# A fitted model's guesses for real and hypothetical materials

compound & symmetry & case & functional & remark & result \\
\hline
amorphous SnS$_{9}$ & - & - & an ML model of a learned potential & - & mass density (ρ) 2.4 g cm⁻³ \\
tetragonal Hf$_{2}$Pd$_{2}$AlSb & I$\bar{4}$2d, tetragonal & substitutional tellurium on the antimony site (TeSb) & ML-r²SCAN with HSE06 band edges & further charges may be stable & (+/0) donor level above the valence band 0.7 eV \\
film of Pd (001) on ε-TaN-type TaN (10$\bar{1}$1) & - & - & ML-r²SCAN+rVV10 & this method failed a lab check & work of separation 3.8 J/m2 \\
HfMg15Se5S12 & P21/m & - & ML-r²SCAN+rVV10 & - & static dielectric constant ε$_{0}$ 17 \\